Machine-learning estimates, not calculations

- Pm-3m TbMg(100) on Pnma YScO3(001): estimated r2SCAN+rVV10 (remark: this method failed a lab check: work of separation) W_sep 1.86 J m-2
- film of Fe3O4(110) on Ge(110): estimated r2SCAN+rVV10 (remark: this method failed a lab check: work of separation) W_sep 1.75 J m-2
- film of ErSb(100) on HoRh(110): estimated r2SCAN+rVV10 W_sep 1.76 J m-2
- film of ZnO(0001)A on NiBr2(0001): estimated r2SCAN+rVV10 W_sep 0.38 J m-2
- film of WC(11-20) on ZrH2(101): estimated r2SCAN+rVV10 W_sep 3.55 J m-2
- film of LaOF(100) on CaZrO3(001): estimated r2SCAN+rVV10 W_sep 1.26 J m-2
- film of Cu3Au(100) on SrHg(100): estimated r2SCAN+rVV10 W_sep 2.24 J m-2
- P6/mmm YGa2(11-20) on Fd-3m Bi2Ir2O7(111): estimated r2SCAN+rVV10 W_sep 2.83 J m-2